Predictions of a model fitted to DFT for known or invented materials (not calculations):

When SrTiO$_3$(100) (Pm$\bar{3}$m)/AuBr(001) (P4$_2$/ncm) is calculated with ML-r2SCAN+rVV10 (remark: this method failed a lab check), the interfacial work of separation is 0.3 J/m².